# Approximate values from a learned model (not calculations)

Calculations on largely disordered Sc3V on amorphous HfO2 with 2 O/nm² between them with ML-r²SCAN (remark: a learned potential made the glass; this method failed a lab check) yield an effective workfunction Φ_eff of 3.42 eV. With ML-r²SCAN, we obtain for a largely disordered Ta3Ga/a-HfO2 gate stack (remark: a learned potential made the glass; this method failed a lab check) an effective workfunction Φ_eff of 3.75 eV. With ML-r²SCAN, we obtain for a Co3Bi/a-SiO2 gate stack (remark: a learned potential made the glass; this method failed a lab check) an effective workfunction Φ_eff of 4.10 eV. Calculations on a Tl3Sb/a-ZrO2 gate stack with ML-r²SCAN (remark: a learned potential made the glass; this method failed a lab check) yield an effective workfunction Φ_eff of 4.01 eV. With ML-r²SCAN, we obtain for a Cr3Hf/a-Al2O3 gate stack (remark: a learned potential made the glass; this method failed a lab check) an effective workfunction Φ_eff of 3.75 eV. With ML-r²SCAN, we obtain for a HfTi/a-HfO2 gate stack, with 2 O/nm² at the interface (remark: a learned potential made the glass; this method failed a lab check) an effective workfunction Φ_eff of 3.55 eV. Calculations on a Zr3Ta/a-ZrO2 gate stack with ML-r²SCAN (remark: a learned potential made the glass; this method failed a lab check) yield an effective workfunction Φ_eff of 3.73 eV. With ML-r²SCAN, we obtain for a crystalline CuPt/a-Al2O3 gate stack (remark: a learned potential made the glass; this method failed a lab check) an effective workfunction Φ_eff of 5.27 eV.